Machine-learning estimates

Calculations on a rhombohedral Sr₃ZnPtO₆(101̄1) slab (R3̄c, #167) with ML-r2SCAN yield a VBM depth below vacuum of 3.8 eV. Calculations on a zirconium-on-scandium substitution in monoclinic YScO₂Se (P2₁/m, #11) with ML-r²SCAN with HSE06 band edges (remark: further charges may be stable) yield a donor level (+1/0) above E_v of 2.9 eV. With ML-r²SCAN+rVV10, we obtain for a hexagonal ZrTiAl(101̄0) slab (P6₃/mmc, #194) a workfunction of 3.8 eV. With ML-r²SCAN+rVV10 with HSE06 band edges, we obtain for the HfS₂ monolayer/Ti(0001) interface (remark: this method failed a lab check) a Schottky barrier height for electrons of 0.6 eV.